Estimated by a model fitted to DFT

formula, theory, remark, interface separation energy [J/m²]
LaP(100) on a RbN₃(001) substrate, surrogate r2SCAN+rVV10, -, 0.65
ThN(100) on a Ti₃AlC₂(0001) substrate, surrogate r2SCAN+rVV10, -, 2.33
body-centered cubic W(110) on a Nb₂C(011) substrate, surrogate r2SCAN+rVV10, -, 3.77
Y₂C(0001) on a SiC(111)A (F4̄3m) substrate, surrogate r2SCAN+rVV10, this method failed a lab check: work of separation, 3.53
Fm-3m Ag(110) on P21/c Ba2TiO4(010), surrogate r2SCAN+rVV10, this method failed a lab check: work of separation, 0.61
Fm-3m Pb(100) on P63/mmc AlTi4N3(0001), surrogate r2SCAN+rVV10, -, 2.57
Zr₂InN(0001) on a Zr₂Ni(101) substrate, surrogate r2SCAN+rVV10, -, 3.23
V₃B₄(001) on a VN(100) substrate, surrogate r2SCAN+rVV10, -, 5.99
Zr₅Si₃(101̄0) on a SnSe(100) (Pnma) substrate, surrogate r2SCAN+rVV10, this method failed a lab check: work of separation, 2.37
CuS₂(100) on a bixbyite-type Pr₂O₃(100) substrate, surrogate r2SCAN+rVV10, this method failed a lab check: work of separation, 1.24
B(011̄2) on a rhombohedral InSe(0001) substrate, surrogate r2SCAN+rVV10, -, 1.81
MnIr(110) on a Ba₃SnO(110) substrate, surrogate r2SCAN+rVV10, -, 1.48
Zr₅Al₃C(0001) on a Bi₂GeTe₄(0001) substrate, surrogate r2SCAN+rVV10, this method failed a lab check: work of separation, 1.92
CuAu(001) on a FeRh(111) substrate, surrogate r2SCAN+rVV10, -, 3.47
Im-3m Nb(110) on Fddd BaAu2P4(001), surrogate r2SCAN+rVV10, this method failed a lab check: work of separation, 3.7
V₅Si₃(101) on a Na₃Sb(101̄0) substrate, surrogate r2SCAN+rVV10, this method failed a lab check: work of separation, 1.17